Estimates, from a fitted model

For each compound: ML-estimated band gap energy [eV]; ML-estimated volume per atom [Å³/atom]; ML-estimated electronic permittivity
Tl0.92Na0.08AgSe (space group Pnma, orthorhombic), 0.82 25.0 11.8
ErCuTeO, 2.06 18.26 8.1
MgCd6Se2S5, 2.49 25.4 5.2
SnS0.22O0.78, 1.07 19.92 8.1
LiVGeO5, 2.88 11.38 3.94
InAg1.75Sb1.4375Bi4.3125Se11, 0.71 26.8 15.5
CsCe2AgSe4, 1.65 30.5 5.4
YInSe3, 1.76 27.9 6.5
Sn0.96In0.04O2, 3.89 11.86 3.96
YbSeF, 2.00 18.75 5.4
Na2As2S6, 2.37 23.7 4.62
Ga1.95Cu0.07S2.93, 2.73 21.4 5.5
Sm2MgPtO6, 2.56 11.98 4.67
Ca2VCuO6, 1.68 12.49 4.59
Sr2Al2Se5, 3.30 26.8 5.00
NaCa3Fe4Mo2O14, 1.39 11.70 4.78